Estimated by a model fitted to DFT

{"compound": "C", "space_group": "Fd-3m", "system": "Ba migration by the interstitial mechanism, diamond-cubic, charge +2", "method": "ML-estimated DFT-HSE06", "migration barrier [eV]": 3.04}
{"compound": "baddeleyite-type hafnium dioxide", "system": "Si atom occupying an O lattice site neighboring a Cu atom occupying a Hf lattice site", "method": "surrogate DFT-HSE06", "remark": "shallow levels aren't counted", "transition level above valence band (+1/0) [eV]": 3.28}